RaY2PtO6 [C2/c]
functional: ML-r2SCAN
hole mass: 3.02 m_e

Hf–Ge–B glass (6 at.% Hf, 78 at.% Ge and 16 at.% B)
functional: ML-r2SCAN
remark: a learned potential made the glass
formation energy: 0.18 eV/atom

Zn$_{2}$O(NO$_{3}$)$_{2}$ (210) surface [Pa-3]
functional: ML-r2SCAN
surface energy: 0.26 J/m2

GaSb/Al0.625Ga0.375As0.4375Sb0.5625 on InP(001)
functional: ML-HSE06 with spin–orbit coupling
remark: this method failed a lab check
hole barrier from the first layer into the second: 0.70 eV

KMgHF2 [P4/mmm]
functional: ML-HSE06
estimated band gap: 6.55 eV

BaLaAuS$_{3}$ (barium lanthanum gold sulfide) [Cmcm], (001)-oriented surface, from the bulk band edges
functional: ML-r2SCAN
ionization energy: 4.88 eV

Zn3InGa2Ge3As9 [P23]
functional: ML-HSE06
estimated band gap: 0.94 eV

BiRu$_{2}$O$_{6}$ (bismuth ruthenium oxide) [P-31m]
functional: ML-r2SCAN
formation energy: -1.19 eV/atom

PdBi$_{2}$/AlGaN$_{2}$(000-1) metal-semiconductor junction
functional: ML-r2SCAN
interface energy: 2.09 J/m²

CrO$_{3}$ (chromium oxide) [P4/nmm]
functional: ML-r2SCAN
hole mass: 2.96 m_e

Bi$_{2}$Si$_{2}$O$_{7}$ [C2/m], Pb replacing Bi, in the growth limit that most favours this defect
functional: ML-r2SCAN with HSE06 band edges
remark: further charges may be stable
formation energy with Fermi level in mid gap: -0.15 eV

RbLa$_{4}$AlTe$_{4}$ (rubidium lanthanum aluminum telluride) [C2/m]
functional: ML-r2SCAN+rVV10
shear modulus: 21.2 GPa